Estimates, from a fitted model

Columns: ML-estimated linear thermal expansivity [×10⁻⁶ K⁻¹]; ML-estimated volume per atom [Å³]; ML-estimated θ_D [kelvins]; ML-estimated hardness [gigapascals]; ML-estimated formation enthalpy [eV/atom]
Sr₄InGe₄ is 16.5, 28.5, 250, 3.0, -0.62
Li2TeNi2O6 is 16.0, 9.90, 520, 4.9, -1.63
Cd2IrO4 is 7.8, 12.45, 310, 6.4, -1.14
B₂Pt [P6/mmm, hexagonal] is 7.4, 9.56, 390, 14, -0.02
Ta₂S₅ is 11.6, 20.2, 240, 3.8, -1.01
Cs₃F₂₇Sb₆Se is 26.7, 18.16, 180, 1.8, -2.44